MnAuAl (P6$_{3}$/mmc) by ML-r2SCAN => estimated bandgap energy 0.0 eV
Sr$_{2}$In$_{2}$Bi$_{3}$ (C2/m) by ML-r2SCAN+rVV10 => estimated bandgap energy 0.0 eV
Mg$_{6}$Ti$_{3}$V$_{2}$B$_{12}$N (P6$_{3}$/mmc) by ML-r2SCAN => estimated bandgap energy 0.0 eV
ZnScCrS$_{4}$ (Imma) by ML-r2SCAN => estimated bandgap energy 1.3 eV
GaHg11AsBr6 (No. 173) by ML-r2SCAN+rVV10 => estimated bandgap energy 1.1 eV
Ba$_{4}$Ca$_{2}$Sn$_{9}$Bi$_{3}$Au$_{12}$ (Fmmm) by ML-r2SCAN => estimated bandgap energy 0.0 eV
AgGe$_{3}$O$_{6}$ (R-3) by ML-r2SCAN+rVV10 => estimated bandgap energy 0.0 eV
BaIr$_{2}$As$_{2}$ (I4/mmm) by ML-r2SCAN => estimated bandgap energy 0.0 eV
Zn(OH)$_{2}$ (P-3m1) by ML-r2SCAN+rVV10 => estimated bandgap energy 3.2 eV
La$_{2}$SiP$_{2}$O$_{10}$ (P1) by ML-r2SCAN => estimated bandgap energy 5.2 eV
Al$_{8}$BiPb$_{2}$ (R-3m) by ML-r2SCAN+rVV10 => estimated bandgap energy 0.0 eV
Zn4Ni2Sb6As3 (I4/m) by ML-PBEsol => estimated bandgap energy 0.0 eV
Cu$_{24}$Si$_{6}$Au$_{2}$Se (C2/m) by ML-r2SCAN => estimated bandgap energy 0.0 eV
Y$_{2}$Ni$_{3}$PdAl$_{4}$ (P-4m2) by ML-r2SCAN => estimated bandgap energy 0.0 eV
K$_{2}$In$_{2}$TcI$_{16}$Cl$_{4}$ (I222) by ML-r2SCAN+rVV10 => estimated bandgap energy 1.0 eV
La$_{3}$Ir$_{2}$Au$_{2}$Ge$_{4}$ (Immm) by ML-r2SCAN => estimated bandgap energy 0.0 eV
LiAcOBr$_{2}$ (P4/nmm) by ML-r2SCAN => estimated bandgap energy 4.6 eV
TiNb$_{2}$Al$_{4}$ (Amm2) by ML-r2SCAN+U => estimated bandgap energy 0.0 eV
La$_{2}$ZrCu$_{2}$ (Cmcm) by ML-r2SCAN => estimated bandgap energy 0.0 eV
PbAlTeO$_{6}$ (P-31c) by ML-r2SCAN => estimated bandgap energy 0.0 eV
MgPtSi$_{2}$O$_{6}$ (C2/c) by ML-r2SCAN+U => estimated bandgap energy 2.4 eV
TaW$_{4}$Se$_{10}$ (P1) by ML-r2SCAN+rVV10 => estimated bandgap energy 0.0 eV
LuTi$_{2}$N$_{2}$ (Immm) by ML-PBEsol => estimated bandgap energy 0.0 eV
Er$_{4}$(Ti$_{4}$O$_{10}$)(SeO$_{4}$)$_{4}$ (Fddd) by ML-r2SCAN (remark: 4f levels left out) => estimated bandgap energy 3.3 eV